Estimates for ideal, clean interfaces

Formula; Method; Work of separation [J/m²]
Pbcn Rh2O3(100) on Pnma Sr2Si(001); surrogate r²SCAN+rVV10; 2.58